Machine-learning estimates, not calculations

Task: estimate the ML-predicted HSE06 hybrid DFT result for interstitial Mn next to interstitial N in α-Al2O3 (space group R-3c).
Answer: E_bind (Mn_i•• + N_i• → (Mn_i–N_i)•••, energy released on pairing) 0.32 eV

Q: What does ML-estimated HSE06 hybrid DFT give for the H–Ni complex (H_i–Ni_B) in hexagonal BN?
A: The E_bind (neutral pair from neutral constituents, energy released on pairing) is 4.35 eV.

Q: What does ML-estimated HSE06 hybrid DFT give for the Ni–C complex (Ni_i–C_i) in 4H-SiC (space group No. 186)?
A: The E_bind (C_i′′ + Ni_i× → (C_i–Ni_i)′′, energy released on pairing) is 1.64 eV.

Task: estimate the estimated HSE06 hybrid DFT result for Lu on Hf's site next to interstitial N in monoclinic HfO2 (space group P21/c).
Answer: E_bind (Lu_Hf′ + N_i× → (Lu_Hf–N_i)′, energy released on pairing) 0.23 eV

Q: What does ML-estimated HSE06 hybrid DFT give for Hf on Zr's site next to Sn on Zr's site in monoclinic ZrO2 (space group P21/c)?
A: The E_bind (EF = Ev + Eg/2, energy released on pairing) is 0 eV.

Q: What does ML-predicted HSE06 hybrid DFT give for the Cu–Ta complex (Cu_i–Ta_Mo) in molybdenite (MoS2) (space group No. 194)?
A: The E_bind (neutral pair from neutral constituents, energy released on pairing) is 1.7 eV.

Task: estimate the ML-predicted HSE06 hybrid DFT result for the Zr–C complex (Zr_Cd–C_Cd) in CdTe (remark: shallow levels aren't counted).
Answer: transition level ε(+2/+4) measured from the VBM 0.34 eV

Task: estimate the ML-predicted HSE06 hybrid DFT result for the Na–Cr complex (Na_i–Cr_i) in Si (remark: shallow levels aren't counted).
Answer: transition level ε(+1/+2) measured down from the CBM 0.48 eV

Task: estimate the ML-estimated HSE06 hybrid DFT result for Cl hopping between interstitial positions in bixbyite Y2O3 (singly positive).
Answer: migration barrier 1.82 eV

Q: What does ML-HSE06 hybrid DFT give for the vacancy–N complex (V_N–N_Ga) in GaN?
A: The E_bind (N_Ga′ + V_N× → (N_Ga–V_N)′, energy released on pairing) is 2.85 eV.

Task: estimate the estimated HSE06 hybrid DFT result for the vacancy–Li complex (V_Ga–Li_Ga) in β-Ga2O3 (space group No. 12) (remark: shallow levels aren't counted).
Answer: transition level ε(-4/-3) measured from the VBM 2.63 eV

Task: estimate the surrogate HSE06 hybrid DFT result for the Li–Cl complex (Li_Cu–Cl_O) in cuprite (Cu2O).
Answer: E_bind (EF = Ev + Eg/2, energy released on pairing) 0.26 eV

Q: What does ML-HSE06 hybrid DFT give for Be on Ga's site next to interstitial vanadium (V, which isn't a vacancy) in zinc-blende GaAs (space group F-43m) (remark: shallow levels aren't counted)?
A: The transition level ε(0/+1) measured from the VBM is 0.76 eV.

Q: What does surrogate HSE06 hybrid DFT give for C on La's site next to interstitial Fe in hexagonal La2O3 (space group P-3m1) (remark: shallow levels aren't counted)?
A: The transition level ε(-4/-3) measured from the VBM is 4.48 eV.

Q: What does ML-predicted HSE06 hybrid DFT give for Ba on W's site next to Mg on W's site in 2H-WS2 (space group P63/mmc)?
A: The E_bind (Ba_W× + Mg_W′ → (Ba_W–Mg_W)′, energy released on pairing) is 1.79 eV.

Q: What does ML-HSE06 hybrid DFT give for the N–Mg complex (N_O–Mg_Sn) in rutile SnO2?
A: The E_bind (p-type limit, EF = Ev, energy released on pairing) is 3.26 eV.